compound & space group & case & functional & specific surface energy [J/m²] \\
\hline
rhombohedral FeLa$_2$Mg$_3$ & R$\bar{3}$m & (01$\bar{1}$2) surface plane & ML-r²SCAN & 0.82 \\
ZnVO2(OH)2 & P21/c & (001) surface & ML-r2SCAN+rVV10 & 0.72 \\
orthorhombic YSnSi & Cmcm & (011) surface plane & ML-r²SCAN & 0.90 \\
tetragonal Sr$_3$Ga$_2$ & I4/mmm & (001) surface plane & ML-r²SCAN & 0.47 \\
DyAu4Se6 & P-6m2 & (21-30) surface & ML-r²SCAN & 0.24 \\
triclinic Zn$_{15}$BeSi$_{16}$As$_{24}$P$_8$ & P1 & (010) surface plane & ML-r²SCAN & 0.84 \\
PuPaSe3 & Fdd2 & (010) surface & ML-r²SCAN & 0.65 \\
CoRh4Ge2 & R-3m & (01-15) surface & ML-r²SCAN & 1.83 \\
cubic BTO (BaTiO$_3$) & Pm$\bar{3}$m & (211) surface plane & ML-r2SCAN+rVV10 & 1.29 \\
In4SbAs3 & Cmcm & (111) surface & ML-r2SCAN+rVV10 & 0.61 \\
tetragonal AgMgGaTe$_3$ & I$\bar{4}$2d & (110) surface plane & ML-r2SCAN+rVV10 & 0.42 \\
tetragonal Mg$_4$CuO$_5$ & I4/m & (001) surface plane & ML-r²SCAN & 0.97 \\
orthorhombic Cu$_2$SiTe$_3$ & Imm2 & (100) surface plane & ML-r²SCAN & 0.35 \\
triclinic K$_2$PbOTe & P$\bar{1}$ & (1$\bar{1}$1) surface plane & ML-r²SCAN & 0.20 \\
rhombohedral BaRhZn$_2$ & R3m & (01$\bar{1}$5) surface plane & ML-r²SCAN & 0.79 \\
cubic RhSc & Pm$\bar{3}$m & (100) surface plane & ML-r²SCAN & 2.17 \\